Surrogate-model predictions

Within ML-predicted r2SCAN+rVV10, iridium oxide (110)/SrMg2N2(10-11) (remark: this method failed a lab check: work of separation) is found to have an ideal work of separation of 1.81 J/m2.
Ta3B2(110)/PdCoO2(0001) was studied in ML-predicted r2SCAN+rVV10, where its ideal work of separation equals 5.72 J/m2.